Machine-learning estimates, not calculations

We ran ML-estimated r2SCAN+rVV10 on ScTaO4 (010)/BeSe (110) and found that its work per unit area to separate the interface into two free surfaces is 0.9 J m-2.
We ran ML-estimated r2SCAN+rVV10 on R-3m NaHF2(01-12) on R-3m RbLaS2(10-11) and found that its work per unit area to separate the interface into two free surfaces is 0.37 J m-2.
When NbGa3 (101)/Li (100) is calculated with ML-estimated r2SCAN+rVV10, the work per unit area to separate the interface into two free surfaces is 2.31 J m-2.
We ran ML-estimated r2SCAN+rVV10 on P-6m2 TaN(10-11) on P-4m2 InGaP2(112) [zincblende (110)] (remark: this method failed a lab check: work of separation) and found that its work per unit area to separate the interface into two free surfaces is 2.8 J m-2.
When ScGe (111)/BaCu2Se2 (001) is calculated with ML-estimated r2SCAN+rVV10 (remark: this method failed a lab check: work of separation), the work per unit area to separate the interface into two free surfaces is 1.62 J m-2.
We ran ML-estimated r2SCAN+rVV10 on P63/mmc Sr(0001) on P-3m1 Sb2Te(0001) and found that its work per unit area to separate the interface into two free surfaces is 1.55 J m-2.
We ran ML-estimated r2SCAN+rVV10 on Al (110)/BiInO3 (010) (remark: this method failed a lab check: work of separation) and found that its work per unit area to separate the interface into two free surfaces is 1.83 J m-2.
We ran ML-estimated r2SCAN+rVV10 on Ag(111) on Ta-ended Ta2AlC(0001) (211 MAX structure) (remark: this method has passed no lab check, and failed one on pairs that react) and found that its reversible work per unit area to separate the interface into two free surfaces is 3.14 J m-2.
We ran ML-estimated r2SCAN+rVV10 on ZrSiS (001)/Na2Se (111) (remark: this method failed a lab check: work of separation) and found that its work per unit area to separate the interface into two free surfaces is 0.27 J m-2.
When IrGe (011)/Sr3P2O8 (01-12) is calculated with ML-estimated r2SCAN+rVV10 (remark: this method failed a lab check: work of separation), the work per unit area to separate the interface into two free surfaces is 1.07 J m-2.
When MgB2 (10-11)/NiSi (001) is calculated with ML-estimated r2SCAN+rVV10, the work per unit area to separate the interface into two free surfaces is 2.65 J m-2.
We ran ML-estimated r2SCAN+rVV10 on TaAs2 (10-1)/TaRu (101) and found that its work per unit area to separate the interface into two free surfaces is 2.69 J m-2.
We ran ML-estimated r2SCAN+rVV10 on P213 PdGa(100) on Fd-3m Gd2Ti2O7(100) (remark: this method failed a lab check: work of separation) and found that its work per unit area to separate the interface into two free surfaces is 1.02 J m-2.
We ran ML-estimated r2SCAN+rVV10 on AgScO2 (01-12)/SnO2 (110) and found that its work per unit area to separate the interface into two free surfaces is 1.87 J m-2.
We ran ML-estimated r2SCAN+rVV10 on Y3TaO7 (010)/GdTaO4 (001) and found that its work per unit area to separate the interface into two free surfaces is 1.7 J m-2.
We ran ML-estimated r2SCAN+rVV10 on I4/m Nb21S8(110) on I4/mcm CuAl2(101) and found that its work per unit area to separate the interface into two free surfaces is 3.94 J m-2.